Approximate values: calculated results with some random noise added.

The approximate DFT-HSE06 result for the metastable (-/0) CTL below the CBM of Mg on Ti's site in tetragonal SrTiO3 (I4/mcm) (remark: sensitive to the host's soft mode; the perfect host can distort, which the reference lacks; the host may rearrange around Mg_Ti(0)) is about 2.4 eV.
For a Hf–P defect pair (Hf_Si–P_Si) in low quartz (silicon dioxide) (remark: Hf_Si–P_Si(-1) has rearranged away from the named sites; the host may rearrange around Hf_Si–P_Si(-1)), approximate DFT-HSE06 gives the metastable (-/0) CTL below the CBM as about 3.14 eV.
If you need the metastable (+/2+) CTL below the CBM for a S–Si defect pair (S_O–Si_Ga) in β-gallium(III) oxide, approximate DFT-HSE06 gives about 3.42 eV.
Method: approximate DFT-HSE06; property: metastable (3-/2-) CTL below the CBM; structure: a N–vacancy defect pair (N_P–V_P) in zinc-blende gallium(III) phosphide (remark: N_P–v_P(-3) can rearrange into a lower defect; N_P–v_P can rearrange into a lower defect); value: about 1.11 eV.
The approximate DFT-HSE06 value of the metastable (4+/5+) CTL below the CBM for a C–Cl defect pair (C_O–Cl_O) in beta-gallium(III) oxide (C2/m) (remark: C_O–Cl_O(+5) may not be converged; the host may rearrange around C_O–Cl_O(+5)) is 2.16 eV.
Based on approximate DFT-HSE06, the metastable (3-/2-) CTL below the CBM for C on Al's site next to C on O's site in α-Al2O3 (R-3c) (remark: a level of C_Al–C_O may be missing) is estimated at 3.22 eV.
